# Predictions of a model fitted to DFT for possibly hypothetical materials (not first-principles results)

[ML-HSE06 with spin–orbit coupling] junction between Cd0.4375Mg0.5625S0.9375Se0.0625 and Hg0.6875Mg0.3125Se, (001) orientation, at the in-plane lattice constant of GaAs (remark: this method failed a lab check): VBO (Cd0.4375Mg0.5625S0.9375Se0.0625 relative to Hg0.6875Mg0.3125Se) = -1.29 eV
[ML-r²SCAN] monoclinic NiLu2Gd2Sr2Te5 [Cm, monoclinic]: shear modulus = 28.1 GPa
[ML-r2SCAN+U] trigonal actinium nickel osmium oxide AcNiOsO6 [P312, trigonal]: predicted energy band gap = 0.31 eV
[ML-r²SCAN] trigonal Hf-Ni-Ag-Al compound Hf2Ni3AgAl2 [P3m1, trigonal]: shear modulus = 78 GPa
[ML-r²SCAN] Pt4Sn3Al [R3]: unscreened plasma frequency = 3.59 eV
[ML-r²SCAN] Pt3In/CdTe (001) interface: areal energy density of the interface = 0.65 J/m^2
[ML-r²SCAN] C15 Pt2Tm: shear modulus = 81 GPa
[ML-r2SCAN+rVV10] double-layer TiVSe4 (remark: this method failed a lab check): ideal work of separation = 0.349 J/m^2
[ML-r2SCAN+rVV10] orthorhombic Ca-Pt compound Ca3Pt (023) surface [Cmcm, orthorhombic]: E_surf = 0.64 J/m^2
[ML-HSE06 with spin–orbit coupling] junction between In0.5Al0.1875Ga0.3125P and Al0.4375Ga0.5625As0.3125P0.6875, (001) orientation, at the in-plane lattice constant of In0.5Ga0.5As (remark: this method failed a lab check): CBO (Al0.4375Ga0.5625As0.3125P0.6875 relative to In0.5Al0.1875Ga0.3125P) = -0.16 eV
[ML-r2SCAN with HSE06 band edges] YGe/AlGaN2 (10-10) interface (remark: this method failed a lab check): Ec − EF at the interface = 1.79 eV
[ML-r²SCAN] monoclinic Y2Na3B3H6F12 [Cc, monoclinic]: shear modulus = 21.9 GPa